Estimated by a model fitted to DFT

compound, symmetry, system, method, remark, result
bixbyite Y2O3, -, As_O-Ge_Y pair, ML-estimated HSE06, -, pair binding energy at total charge -3 0.71 eV
4H-SiC, P63mc, complex of As on the C site and Sc on the Si site, surrogate HSE06, shallow levels aren't counted, energy of the +1/0 transition above the valence band top 0.36 eV
wurtzite AlN, P63mc, nearest-neighbor pair of Si substituting for N and Ge replacing an Al atom, ML-estimated HSE06, -, binding energy when E_F lies at the conduction band's bottom 0.82 eV
"SiGe, ordered as zinc blende (the real alloy is random)", -, Pd at a Si site beside B substituting for Ge, ML-predicted HSE06, shallow levels aren't counted, transition level above valence band (-1/-2) 0.91 eV
HfO2, Pca21, "interstitial S diffusion, polar orthorhombic, charge 0", ML-estimated r2SCAN, -, rate-limiting migration barrier 0.92 eV
TiO2, I41/amd, "Cr atom at an interstitial site [+4], anatase", estimated r2SCAN, -, activation energy for migration 1.34 eV
bixbyite In2O3, -, Be on the In site paired with Sn substituting for In, surrogate HSE06, -, binding energy (attraction positive) for Be_In(0) + Sn_In(+1) → Be_In–Sn_In(+1) 0.15 eV
silicon, -, Cl replacing a Si atom next to interstitial Be, ML-HSE06, -, binding energy (positive if they attract) (Fermi level at the valence band's top) -0.02 eV
fluorite CaF2, -, Br on F's site next to interstitial C, ML-HSE06, -, energy gain upon Br_F(0) + C_i(+2) → Br_F–C_i(+2) 1 eV
cubic BN, -, 1NN complex of Sn on the B sublattice with one C atom in place of a host B atom, ML-estimated HSE06, -, binding energy associated with C_B(-1) + Sn_B(-1) → C_B–Sn_B(-2) 1.54 eV
zincite (ZnO), -, Br_O substitutional defect directly beside Ga at a site normally held by Zn, ML-HSE06, -, association energy for Br_O(+1) + Ga_Zn(+1) → Br_O–Ga_Zn(+2) -0.78 eV
β-Ga2O3, -, "interstitially diffusing Bi, q = +5", ML-estimated r2SCAN, -, rate-limiting migration barrier 1.84 eV
wurtzite GaN, -, one C atom in place of a host Ga atom paired with As substituting for Ga at nearest-neighbour distance, ML-predicted HSE06, shallow levels aren't counted, "+3/+1 level, VBM-referenced 1.79 eV"
ZrO2, P42/nmc, "interstitial Fe diffusion, tetragonal, charge 0", ML-predicted r2SCAN, -, activation energy for migration 1.6 eV
α-quartz SiO2, -, Al on Si's site next to Ba on Si's site, surrogate HSE06, shallow levels aren't counted, position of the 0/-1 level above the VBM 2.02 eV
α-Al2O3, -, Ag_Al-Mo_Al pair, ML-estimated HSE06, shallow levels aren't counted, E(-2/-3) − E_VBM 7.11 eV
garnet Y3Al5O12, -, S interstitial in the +2 charge state, surrogate HSE06, -, rate-limiting migration barrier 1.01 eV
"crystalline InGaZnO4, with Ga and Zn ordered in rows", -, P on O's site next to a vacancy of In, estimated HSE06, -, binding energy of the pair in charge state +1 5.55 eV
zinc-blende InP, F-43m, Ca_In-Na_i complex, estimated HSE06, -, binding energy of the pair in charge state 0 0.43 eV
"Hf0.5Zr0.5O2 in hafnia's polar orthorhombic form, with Hf and Zr in alternate (001) planes", -, nearest-neighbor pair of a Be_i interstitial and strontium at a hafnium site, ML-predicted HSE06, -, fixed-charge binding energy for Sr_Hf(-2) + Be_i(+2) → Sr_Hf–Be_i(0) 0.98 eV
diamond, -, 1NN complex of a single F interstitial with the C_i defect, ML-predicted HSE06, -, reaction energy gain for C_i(+1) + F_i(-1) → C_i–F_i(0) 2.85 eV
rhombohedral LaAlO3, -, W occupying one Al site paired with the Ag-on-La substitution at nearest-neighbour distance, surrogate HSE06, shallow levels aren't counted, position of the +1/0 level above the VBM 3.19 eV
β-Si3N4, -, Y_i(+1), ML-predicted r2SCAN, -, migration energy 0.35 eV
zinc-blende GaAs, F-43m, complex of Cl in place of one As atom and a N_i interstitial, ML-predicted HSE06, -, "complex binding energy, Cl_As(0) + N_i(-1) → Cl_As–N_i(-1) 1 eV"